These calculated values have been blurred a little, so none is exact

[approximate HSE06] alpha-alumina (R3̄c, #167), C_Al–Vac_O pair (remark: C_Al–v_O(-2) can rearrange into a lower defect; C_Al–v_O(-4) can rearrange into a lower defect; C_Al–v_O(-4) may not be converged; C_Al–v_O can rearrange into a lower defect; the host may rearrange around C_Al–v_O(-4)): transition level above valence band (-2/-4) = 7.26 eV